# Learned estimates of DFT results for real and hypothetical materials

We ran ML-DFT (r2SCAN) on CdZnS<sub>2</sub> (Pa-3) and found that its vibrational contribution to the free energy at 600 K is -153 meV atom⁻¹.